Estimated by a model fitted to DFT

Task: estimate the ML-HSE06 result for the B_Zr-Co_i pair in monoclinic ZrO2 (P21/c) (remark: shallow levels aren't counted).
Answer: +4/+2 ionization level above the VBM 0.34 eV

Q: What does ML-estimated HSE06 give for Nb_int [+5] in rhombohedral LaAlO3?
A: The migration barrier is 3.31 eV.

Task: estimate the ML-predicted HSE06 result for Re on Zn's site next to interstitial H in wurtzite ZnO.
Answer: binding energy (positive if they attract) (Re_Zn(+1) + H_i(+1) → Re_Zn–H_i(+2)) -0.44 eV

Task: estimate the estimated HSE06 result for the 1NN complex of an interstitial H atom with one H atom in an interstitial position in bixbyite In2O3 (Ia-3).
Answer: Fermi-level-dependent binding energy at mid-gap -0.28 eV

Q: What does surrogate HSE06 give for interstitial P atoms with charge +3 in HfO2 (monoclinic)?
A: The kinetic barrier to long-range diffusion is 2.61 eV.

Q: What does ML-HSE06 give for the S_O-V_O pair [+2] in rutile GeO2?
A: The migration barrier is 2.62 eV.

Q: What does ML-predicted HSE06 give for Y at a site normally held by Cd in the first coordination shell of Mo occupying one Cd site in zinc-blende CdTe?
A: The binding energy evaluated at the valence band's top is -0.18 eV.

Q: What does ML-HSE06 give for sulfur at a carbon site next to sulfur on the carbon site in 4H-SiC (P63mc)?
A: The binding energy (positive if they attract) (Fermi level at the conduction band's bottom) is 0.27 eV.